Machine-learning estimates, not calculations

{"compound": "HfZrO4", "space_group": "Pc", "system": "Li_Hf substitutional defect in the first coordination shell of Mg occupying one Zr site, an ordered alloy", "method": "ML-estimated HSE06", "remark": "shallow levels aren't counted", "position of the -2/-3 level above the VBM [eV]": 1.69}
{"compound": "wurtzite GaN", "space_group": "P63mc", "system": "nearest-neighbor pair of a Ni atom at an interstitial site and a F interstitial", "method": "ML-predicted HSE06", "remark": "shallow levels aren't counted", "0/-1 ionization level above the VBM [eV]": 2.36}
{"compound": "La2O3", "space_group": "P-3m1", "system": "interstitial Cl diffusion, hexagonal, charge +1", "method": "estimated HSE06", "migration enthalpy [eV]": 1.21}
{"compound": "alpha-quartz SiO2", "space_group": "P3221", "system": "Sb on Si's site next to a vacancy of Si", "method": "ML-estimated HSE06", "binding energy (positive if they attract) (Fermi level at the conduction band's bottom) [eV]": -0.43}
{"compound": "zircon-type ZrSiO4", "system": "nearest-neighbor pair of a Co interstitial and Na substituting for Si", "method": "ML-predicted HSE06", "remark": "shallow levels aren't counted", "E(+2/+1) − E_VBM [eV]": 0.98}
{"compound": "beta-Ga2O3", "system": "K at a Ga site next to N at an O site", "method": "estimated HSE06", "remark": "shallow levels aren't counted", "ε(+1/0) above the valence band maximum [eV]": 2.06}
{"compound": "bixbyite In2O3", "system": "substitutional Mo on the In site with C at an interstitial site as its nearest neighbour", "method": "ML-estimated HSE06", "remark": "shallow levels aren't counted", "+1/0 thermodynamic level (from VBM) [eV]": 2.43}
{"compound": "4H-SiC", "space_group": "P63mc", "system": "B on Si's site next to interstitial vanadium (V, which isn't a vacancy)", "method": "estimated HSE", "E_bind for neutral defects (> 0 is attractive) [eV]": 3.81}
{"compound": "zinc-blende ZnSe", "system": "Al on the Zn site next to La on the Zn site", "method": "surrogate HSE06", "binding energy, neutral complex from neutral partners [eV]": -0.23}
{"compound": "theta-Al2O3", "system": "nearest-neighbour configuration of C on the O sublattice and the F-on-O substitution", "method": "estimated HSE06", "complex binding energy for total charge +5 [eV]": -1.72}
{"compound": "BAs", "space_group": "F-43m", "system": "+2 state of Ti_int, zinc-blende", "method": "surrogate r2SCAN", "migration energy [eV]": 2.55}
{"compound": "LiTaO3", "space_group": "R3c", "system": "Fe atom at an interstitial site in the +3 charge state, rhombohedral", "method": "ML-predicted r2SCAN", "rate-limiting migration barrier [eV]": 2.16}